| crystal | theory | interface energy [J/m²] |
|---|---|---|
| HfRh/SiGe(001) | ML-DFT (r2SCAN) | 0.25 |
| PdCoO2/ZnTe(110) | ML-DFT (r2SCAN) | -1.16 |
| Ag3Sb/InAlAs2(001) | ML-DFT (r2SCAN) | 0.57 |
| Hf2Ni on AlSb(110) | ML-DFT (r2SCAN) | 0.39 |
| ScRh on Ga2AsSb(001) | ML-DFT (r2SCAN) | 0.45 |
| ScCu2Ga/Si(110), with Cl segregated at the interface | ML-DFT (r2SCAN) | 0.02 |
| Ba/AlSb(001) | ML-DFT (r2SCAN) | -2.27 |
| Mo3Ga on Cd2SeTe(001) | ML-DFT (r2SCAN) | 1.44 |
| LaSi on c-BN(110) | ML-DFT (r2SCAN) | 2.81 |
| VNi2/Si(110), with Ag segregated at the interface | ML-DFT (r2SCAN) | 0.08 |
| V/c-BN(110) | ML-DFT (r2SCAN) | 2.33 |
| ZrSi/CdTe(110) | ML-DFT (r2SCAN) | 0.73 |
| Sc2Sb/diamond(001) | ML-DFT (r2SCAN) | 2.84 |
| TiB2/Si(001) | ML-DFT (r2SCAN) | 2.34 |
| RhSb/Si(001), with H segregated at the interface | ML-DFT (r2SCAN) | 0.36 |
| Mg/Ga2AsP(110) | ML-DFT (r2SCAN) | -0.14 |